Neural-network predictions (not first-principles results)

We ran ML-r²SCAN+rVV10 on LiSn₂Sb [R3̄m] and found that its sunlight absorbed by an opaque piece is 29.9 %. We ran ML-DFT (r2SCAN) on Ti₂VGe₁₈Mo₆ [C2/m] and found that its sunlight absorbed by an opaque piece is 45.7 %. When PdPtBi₂ [P3̄m1] is calculated with ML-DFT (r2SCAN), the sunlight absorbed by an opaque piece is 28.0 %. We ran ML-r²SCAN+rVV10 on Ac₄Y₃Te₄S₄ [C2/m] and found that its sunlight absorbed by an opaque piece is 63.2 %. When KY₁₀Ga₂Pd₂Au [P4̄m2] is calculated with ML-DFT (r2SCAN), the sunlight absorbed by an opaque piece is 44.7 %. When Pd₂Cu₂P [Ccc2] is calculated with ML-DFT (r2SCAN), the sunlight absorbed by an opaque piece is 45.7 %. We ran ML-DFT (r2SCAN) on SmS [Fm3̄m] and found that its sunlight absorbed by an opaque piece is 21.9 %. We ran ML-r²SCAN+rVV10 on La5Bi4As [I4/mmm] and found that its sunlight absorbed by an opaque piece is 61.2 %. We ran ML-DFT (r2SCAN) on NaIn4As [C2/m] and found that its sunlight absorbed by an opaque piece is 32.8 %. We ran ML-DFT (r2SCAN) on Y₃PdAl₃ [Pmmm] and found that its sunlight absorbed by an opaque piece is 42.3 %. We ran ML-DFT (r2SCAN) on Al₃Mo₂N₆ [I4/mmm] and found that its sunlight absorbed by an opaque piece is 60.9 %. When La₂CoZn₃Ga₄ [P4̄m2] is calculated with ML-DFT (r2SCAN), the sunlight absorbed by an opaque piece is 40.2 %. When Ge₂Se [P3̄m1] is calculated with ML-r²SCAN+rVV10, the sunlight absorbed by an opaque piece is 58.9 %. We ran ML-DFT (r2SCAN) on Ge₃Fe₁₁ [Immm] and found that its sunlight absorbed by an opaque piece is 38.8 %. When VRuRhZn [R3m] is calculated with ML-DFT (r2SCAN), the sunlight absorbed by an opaque piece is 37.2 %. When Hf6PdTe2 [P-62m] is calculated with ML-DFT (r2SCAN), the sunlight absorbed by an opaque piece is 42.7 %. We ran ML-DFT (r2SCAN) on Zr14V9S8 [I4/mmm] and found that its sunlight absorbed by an opaque piece is 42.5 %. When SrRu₄Ga₆ [I4̄2m] is calculated with ML-DFT (r2SCAN), the sunlight absorbed by an opaque piece is 44.2 %. When SrScIn4 [Immm] is calculated with ML-DFT (r2SCAN), the sunlight absorbed by an opaque piece is 41.2 %. We ran ML-DFT (r2SCAN) on Ca₃Pd₂Cd₇ [Cmcm] and found that its sunlight absorbed by an opaque piece is 24.7 %. When CaScRh₂ [P4/mmm] is calculated with ML-DFT (r2SCAN), the sunlight absorbed by an opaque piece is 38.1 %. When Ba2IrPt3Ge4 [P-4m2] is calculated with ML-DFT (r2SCAN), the sunlight absorbed by an opaque piece is 40.9 %. We ran ML-DFT (r2SCAN) on Y2MgZn3 [P-3m1] and found that its sunlight absorbed by an opaque piece is 41.7 %. We ran ML-DFT (r2SCAN) on LaPt₂Au₃ [P6/mmm] and found that its sunlight absorbed by an opaque piece is 40.1 %.